Estimates for ideal, clean interfaces

P63/mcm Ti5Si3(10-10) on P63/mmc Ti2AlN(0001); surrogate r2SCAN+rVV10; work of separation W<sub>sep</sub>: 4.68 J/m²
thallium bromide (110) on Sr<sub>3</sub>As<sub>4</sub>(010); surrogate r2SCAN+rVV10; work of separation W<sub>sep</sub>: 0.79 J/m²